# ML estimates

compound & space group & case & theory & remark & transition level above valence band (+1/0) [eV] \\
\hline
Mg3ZnO4 & Cm & N on O's site & ML-DFT-HSE06 & further charges may be stable & 0.8 \\